Estimated by a model fitted to DFT

estimated r2SCAN+rVV10 run on hexagonal PtSn(10-10)/hexagonal CrSb(0001) finished: work of separation = 1.73 J m-2
estimated r2SCAN+rVV10 run on trigonal CaI2(0001)/cubic BaF2(111) finished: work of separation = 0.25 J m-2
estimated r2SCAN+rVV10 run on monoclinic CoGe(110)/cubic NdSe(100) finished: work of separation = 2.03 J m-2
estimated r2SCAN+rVV10 run on orthorhombic PtSi(100)/orthorhombic RuGa2(001) (remark: this method failed a lab check: work of separation) finished: work of separation = 2.89 J m-2
estimated r2SCAN+rVV10 run on fcc Rh(100)/hexagonal Ta4AlC3(0001) finished: work of separation = 6.45 J m-2
estimated r2SCAN+rVV10 run on hexagonal Ta4AlC3(0001)/hexagonal LaSeF(10-14) (remark: this method failed a lab check: work of separation) finished: work of separation = 1.65 J m-2
estimated r2SCAN+rVV10 run on cubic YbHg(111)/orthorhombic V2C(010) finished: work of separation = 2.54 J m-2
estimated r2SCAN+rVV10 run on CsCl-type TmTl(100)/body-centered tetragonal In(101) finished: work of separation = 2.09 J m-2
estimated r2SCAN+rVV10 run on Fe(110)/Ta-ended Ta2N(10−11) interface (remark: this method has passed no lab check, and failed one on pairs that react) finished: work of separation = 4.91 J m-2
estimated r2SCAN+rVV10 run on orthorhombic HfSi(210)/B1 NaI(100) (remark: this method failed a lab check: work of separation) finished: work of separation = 0.45 J m-2
estimated r2SCAN+rVV10 run on α-Al(110)/cubic BaO(100) (remark: this method failed a lab check: work of separation) finished: work of separation = 0.81 J m-2
estimated r2SCAN+rVV10 run on cubic AcH2(110)/WC-type ZrTe(10-11) finished: work of separation = 1.39 J m-2